GaAs0.6875Sb0.3125/In0.1875Al0.375Ga0.4375As0.75Sb0.25 on GaAs(001); ML-HSE06 + spin-orbit coupling (remark: this method failed a lab check); conduction band lineup (In0.1875Al0.375Ga0.4375As0.75Sb0.25 measured from GaAs0.6875Sb0.3125): 0.15 eV
In0.125Ga0.875As0.4375Sb0.5625/GaP1−xSbx (x = 0.75) heterojunction, pseudomorphic on In0.4375Al0.5625As(001); ML-HSE06 + spin-orbit coupling (remark: this method failed a lab check); conduction band lineup (GaP0.25Sb0.75 measured from In0.125Ga0.875As0.4375Sb0.5625): 0.31 eV
InxGa1−xAs (x = 0.8125)/In0.6875Al0.125Ga0.1875As0.3125P0.6875 heterojunction, pseudomorphic on GaAs(001); ML-HSE06 + spin-orbit coupling (remark: this method failed a lab check); conduction band lineup (In0.6875Al0.125Ga0.1875As0.3125P0.6875 measured from In0.8125Ga0.1875As): 0.52 eV
Al0.5Ga0.5P/GaP0.875Sb0.125 on AlP(001); ML-HSE06 + spin-orbit coupling (remark: this method failed a lab check); conduction band lineup (GaP0.875Sb0.125 measured from Al0.5Ga0.5P): 0.22 eV